{"formula": "Nd₂BiH₃O₃", "sg": "P3₁21", "xc": "ML-DFT-r2SCAN", "electronic permittivity by r2SCAN": 5.81}
{"formula": "4H-SiC with an a-Zr₀.₇Al₀.₃O₁.₅₉N₀.₁₈ overlayer", "xc": "ML-r²SCAN with hybrid band edges", "remark": "a learned potential made the glass; this method failed a lab check", "electron barrier [eV]": 0.32}
{"formula": "Sr₂Ca₂Co₃As₄Rh₃", "sg": "P2/m", "xc": "ML-DFT-r2SCAN", "plasma frequency [eV]": 2.15}
{"formula": "MAX-phase V₂GaN", "xc": "ML-r²SCAN+rVV10", "estimated band gap [eV]": 0.00}